Surrogate-model predictions

Within surrogate r²SCAN+rVV10, tetragonal Pt2Si(112)/rhombohedral RbLaO2(10-14) (remark: this method failed a lab check: work of separation) is found to have a work of separation of 1.1 J/m².
Within surrogate r²SCAN+rVV10, cubic Ir(111)/CaF2-type NiSi2(111) is found to have a work of separation of 4.4 J/m².
orthorhombic YF3(010)/orthorhombic BaCeO3(001) was studied in surrogate r²SCAN+rVV10, where its work of separation equals 1.2 J/m².
Within surrogate r²SCAN+rVV10, Fe2P-type Pd2Si(0001)/Cu3Au-type VIr3(111) is found to have a work of separation of 4 J/m².
Within surrogate r²SCAN+rVV10, cubic Fe(110)/trigonal SrMg2As2(10-11) (remark: this method failed a lab check: work of separation) is found to have a work of separation of 1.4 J/m².
Within surrogate r²SCAN+rVV10, the Ba(110)/Mo2C(111) interface (remark: this method has passed no lab check, and failed one on pairs that react) is found to have a work of separation of 1.9 J/m².
Within surrogate r²SCAN+rVV10, cubic ScPt3(100)/hexagonal KSnAs(10-10) (remark: this method failed a lab check: work of separation) is found to have a work of separation of 1.9 J/m².
tetragonal Mo2B(101)/hexagonal ScB2(10-11) was studied in surrogate r²SCAN+rVV10, where its work of separation equals 4.3 J/m².
3C-Ag(110)/β-ZrMo2O8(001) was studied in surrogate r²SCAN+rVV10 (remark: this method failed a lab check: work of separation), where its work of separation equals 0.7 J/m².
rhombohedral BaTiF6(11-20)/cubic SnTe(100) was studied in surrogate r²SCAN+rVV10, where its work of separation equals 0.2 J/m².
Within surrogate r²SCAN+rVV10, cubic Ge(111)/cubic K2PdCl6(111) is found to have a work of separation of 1 J/m².
Within surrogate r²SCAN+rVV10, orthorhombic Hf3AlN(001)/hexagonal LiPd(10-10) is found to have a work of separation of 3.7 J/m².
Within surrogate r²SCAN+rVV10, the Rh(001)/PbO(001) interface (remark: this method failed a lab check: a work of adhesion's change between two substrates) is found to have a work of separation of 1.4 J/m².
CrSi2-type NbGe2(0001)/t-HfO2(001) was studied in surrogate r²SCAN+rVV10 (remark: this method failed a lab check: work of separation), where its work of separation equals 1.5 J/m².
Within surrogate r²SCAN+rVV10, the K(110)/Li3PO4(010) interface (remark: this method failed a lab check: a work of adhesion's change between two substrates) is found to have a work of separation of 0.4 J/m².
P-3m1 PtTe2(0001) on F-43m BeSe(111)A was studied in surrogate r²SCAN+rVV10 (remark: this method failed a lab check: work of separation), where its work of separation equals 0.4 J/m².